Crystal  Space group  Functional  Remark  Result
BiCuLiRb  P2₁/m, monoclinic  ML-r2SCAN+rVV10  -  hole effective mass mh* 0.67 m_0
SrₓCa₁₋ₓHfO₃ (x = 0.5)–LaGaO₃ heterointerface on a (001) SrTiO₃ substrate  -  an ML model of a dielectric-dependent hybrid+SOC  this method failed a lab check  VBM of the first layer relative to the second layer -0.33 eV
FeMgLiF₆  P312, trigonal  ML-r2SCAN+U  -  predicted band-gap energy 3.96 eV
Sn₃Cu₃Cd₂La₇Ca  Pmma, orthorhombic  ML-r2SCAN, quasi-harmonic to first order  -  average linear CTE at 300 K (r2SCAN) 13.4 10⁻⁶/K